Estimates for ideal, clean interfaces

[ML-estimated r2SCAN+rVV10] I-4 ZnAl2Te4(100) on a Fd-3m ZnCr2O4(100) substrate: work per unit area to separate the interface into two free surfaces = 1.72 J m⁻²
[ML-estimated r2SCAN+rVV10] I4/mmm TiAl3(101) on Fm-3m HfN(100): work per unit area to separate the interface into two free surfaces = 2.25 J m⁻²